A fitted model's guesses for materials that may not exist (not calculations):

ML-r²SCAN run on Sr2Y3Sc2Ge9 (Pnma) finished: predicted Eg = 0.00 eV
ML-r²SCAN run on Rh2CuGa4 (R-3m, no. 166) finished: predicted Eg = 0.00 eV
ML-PBEsol run on ScAgGa4 (I4/mmm, no. 139) finished: predicted Eg = 0.00 eV
ML-r²SCAN run on SrInGa3 (Cmcm) finished: predicted Eg = 0.00 eV
ML-r²SCAN run on VZnGa3 (C2/c, no. 15) finished: predicted Eg = 0.00 eV
ML-r²SCAN run on Cs2MgTiO4 (I-4) finished: predicted Eg = 4.84 eV
ML-r²SCAN run on Sb3AsSe6 (R3, no. 146) finished: predicted Eg = 0.81 eV
ML-r²SCAN run on Y5PO4 (I4/m, no. 87) finished: predicted Eg = 0.00 eV